Predictions of a model fitted to DFT for materials that may not exist (not simulated directly)

With ML-DFT-r2SCAN, we obtain for orthorhombic Ti3Fe3AlSb3 (Imm2, orthorhombic) an ε∞ (r2SCAN) of 21.

Calculations on orthorhombic CsSn2Nb3O10 (Pmc21, orthorhombic) with ML-r²SCANh yield an ion-clamped dielectric constant of 4.8.

Calculations on Ra4Al7GaSi8O32 (C2/m) with ML-DFT-r2SCAN yield an ion-clamped dielectric constant of 2.7.

With ML-r²SCAN and r²SCAN+rVV10, we obtain for triclinic ScZnGaTe2SeS (P-1, triclinic) an ion-clamped dielectric constant of 7.7.

Calculations on orthorhombic Sr2CaP2 (Cmc21, orthorhombic) with ML-DFT-r2SCAN yield an ε∞ (r2SCAN) of 6.5.

Calculations on tetragonal Ba2MgCaAs2F2 (P-4m2, tetragonal) with ML-DFT-r2SCAN yield an ε∞ (r2SCAN) of 5.5.

Calculations on BiAlTe3 (Ama2) with ML-DFT-HSE06 yield an ion-clamped dielectric constant of 10.

Calculations on ScNd4O9 (P2/c) with ML-DFT-r2SCAN yield an ion-clamped dielectric constant of 4.8.

With ML-DFT-HSE06, we obtain for rhombohedral LaAl2GaS6 (R-3m, rhombohedral) an ion-clamped dielectric constant of 6.0.

With ML-DFT-r2SCAN, we obtain for monoclinic magnesium gallium oxide (P21/c, monoclinic) an ion-clamped dielectric constant of 3.1.

With ML-DFT-r2SCAN, we obtain for rhombohedral Na2Cd3F8 (R-3m, rhombohedral) an ε∞ (r2SCAN) of 2.1.

With ML-DFT-HSE06, we obtain for Ca3Al2N4 (P212121) an ion-clamped dielectric constant of 4.8.

With ML-DFT-HSE06, we obtain for monoclinic CaMnC4O8 (P21/c, monoclinic) an ion-clamped dielectric constant of 2.6.

With ML-DFT-HSE06, we obtain for monoclinic Am2GaAlO6 (P21/c, monoclinic) an ion-clamped dielectric constant of 4.6.

With ML-DFT-r2SCAN, we obtain for tetragonal CuHg2AlS4 (I-42m, tetragonal) an ε∞ (r2SCAN) of 8.

With ML-DFT-r2SCAN, we obtain for monoclinic BaScF5 (P21, monoclinic) an ion-clamped dielectric constant of 2.4.